According to ML-r2SCAN with HSE06 band edges, interstitial Te in Zn5Te3Se2 (I-4m2) (remark: further charges may be stable) has a (0/−1) CTL above the VBM of 1.77 eV.
At the ML-r2SCAN on a learned potential's paths level, V_{C} migration in orthorhombic Nb7C2 (Cmc21) (path: the easiest) shows a migration barrier of 2.54 eV.
According to ML-r²SCAN, tetragonal Ta4Nb4SbN(110) surface (P4) has a WF of 4.04 eV.
At the ML-PBEsol + spin-orbit coupling level, trigonal La3B2O6 (P3m1) shows an intrinsic resistivity at 300 K of 72 μΩ·cm.